Machine-learning estimates for real and hypothetical materials (not calculations).

Task: estimate the ML-r²SCAN result for Nb9 Ru25 V6 (space group I4/mmm, tetragonal).
Answer: B_0 274 GPa

Task: estimate the ML-r²SCAN result for Ag3 Ga6 Pd2 Sr8 (space group P1, triclinic).
Answer: modulus of rigidity 16.8 GPa

Q: What does ML-r²SCAN give for Cu1 Ge3 Pr2 (space group R3̄m, rhombohedral)?
A: The modulus of rigidity is 55 GPa.

Q: What does ML-r²SCAN give for Be1 Mg1 Se2 (space group P4/nmm, tetragonal)?
A: The high-frequency dielectric constant ε_∞ (r2SCAN) is 5.68.

Q: What does ML-r²SCAN give for Ag1 Bi1 Hf1 O4 (space group Pmc2₁, orthorhombic)?
A: The B_0 is 100 GPa.

Q: What does ML-HSE06 give for Gd1 O6 Ra2 U1 (space group Fm3̄m, cubic)?
A: The predicted energy band gap is 4.00 eV.

Q: What does ML-HSE06 give for C₁₅H₁₂BrFN₂S₄ (space group P1, triclinic)?
A: The predicted energy band gap is 2.93 eV.

Q: What does ML-r²SCAN+rVV10 with HSE06 band edges give for cubic SrS(100) with a rhombohedral La₄Ti₃O₁₂(0001) overlayer?
A: The VBO (La₄Ti₃O₁₂ relative to SrS) is -1.65 eV.

Q: What does ML-r²SCAN give for the neutral point defect V_Ca in Ca3 Mo1 N4 (space group Pmn2₁, orthorhombic) (in the calcium-rich limit)?
A: The formation energy is 6.25 eV.

Q: What does ML-r²SCAN give for the (102) surface of Ti4CoAl11 (space group P4mm)?
A: The surface energy per unit area is 1.63 J m⁻².

Task: estimate the ML-r²SCAN with HSE06 band edges result for Zn on O-terminated diamond(110) (remark: this method failed a lab check).
Answer: n-type barrier height 3.72 eV

Q: What does ML-r²SCAN+rVV10 give for the Sr(111)/Mo₂N(100) (anti-anatase structure) interface (remark: this method failed a lab check)?
A: The work of interfacial separation per unit area is 1.80 J m⁻².

Q: What does ML-r²SCAN give for Hg2Ta2O7 (space group C2/m)?
A: The high-frequency dielectric constant ε_∞ (r2SCAN) is 4.32.

Task: estimate the ML-HSE06 result for Cs2RbNa3W3S4O8 (space group P21/m).
Answer: electronic part of the relative permittivity (ε_el) 2.88

Task: estimate the ML-r²SCAN result for the (010) surface of Zr2CuSi (space group Pmc21).
Answer: surface energy per unit area 1.85 J m⁻²

Task: estimate the ML-r²SCAN on a learned potential's paths result for Mo migration by the vacancy mechanism in Mo3Se2O7 (space group Cmc21) (path: the easiest).
Answer: migration energy ΔE_m 2.20 eV

Q: What does ML-r²SCAN give for C4 Ge4 Nb1 Re4 Ta1 (space group P4/nmm, tetragonal)?
A: The B_0 is 263 GPa.

Q: What does an ML model of the study of adsorption in HSE06+D4 (starting from r²SCAN+rVV10's structures) give for the (012) surface of CaHf2SnS6 (space group Pmc21)?
A: The ΔE_ads of O (HSE06-D4) is 0.50 eV.

Task: estimate the ML-r²SCAN with HSE06 band edges result for GaN(101̄0) contacted by Ta₃Sn (remark: this method failed a lab check).
Answer: n-type barrier height 0.82 eV

Task: estimate the ML-r²SCAN result for Al1 Ga1 Ti1 (space group I4₁/amd, tetragonal).
Answer: predicted energy band gap 0.00 eV

Task: estimate the ML-r²SCAN+D4 result for As8 Sb6 Si8 Te9 (space group P312, trigonal).
Answer: predicted energy band gap 0.41 eV

Task: estimate the ML-r²SCAN result for a (110)-oriented surface of Cu1 F8 W1 (space group C2/c, monoclinic) (from the bulk band edges).
Answer: E_vac − E_VBM 9.09 eV

Task: estimate the ML-HSE06 result for Nd2YSbO7 (space group Cm).
Answer: electronic part of the relative permittivity (ε_el) 3.83

Task: estimate the ML-r²SCAN result for amorphous La53Y35As12 oxide (remark: a learned potential made the glass).
Answer: predicted band gap including tail states 3.69 eV

Task: estimate the ML-r²SCAN+rVV10 result for the PtTe–1L-h-BN interface.
Answer: work of adhesion W_adh for rigid separation 0.26 J m⁻²

Task: estimate the ML-r²SCAN result for an isolated Mn solute atom in Ca (space group Im3̄m, cubic).
Answer: solution energy E_sol (elemental solute reference) 0.73 eV

Q: What does ML-r²SCAN give for the (100) surface of Tl2GeO3 (space group Pnma)?
A: The surface energy per unit area is 0.20 J m⁻².

Q: What does ML-r²SCAN give for glassy tungsten indium tin oxide (W₀.₆In₀.₂₄Sn₀.₁₆O₂.₄₈) (remark: a learned potential made the glass)?
A: The static k value is 11.2.

Q: What does ML-r²SCAN+U give for Mo16 O44 Y1 (space group P1, triclinic)?
A: The average electron effective mass is 2.9 m₀.

Task: estimate the ML-HSE06 + SOC result for an In₀.₅Ga₀.₅As₀.₅₆₂₅P₀.₄₃₇₅/SiGe (Ge fraction 0.375) heterostructure grown on In₀.₃₇₅Al₀.₆₂₅As(001) (remark: this method failed a lab check).
Answer: CBO (Si₀.₆₂₅Ge₀.₃₇₅ relative to In₀.₅Ga₀.₅As₀.₅₆₂₅P₀.₄₃₇₅) -0.25 eV

Task: estimate the ML-r²SCAN+rVV10 with HSE06 band edges result for orthorhombic ScAlN₂(010) [wurtzite (10-10)] with a cubic InSb(110) overlayer, fit 2.
Answer: VBO (InSb relative to ScAlN₂) 1.79 eV

Task: estimate the ML-HSE06 result for Bi1 Ca1 O6 Sr1 Y1 (space group P6₃, hexagonal).
Answer: electronic part of the relative permittivity (ε_el) 3.80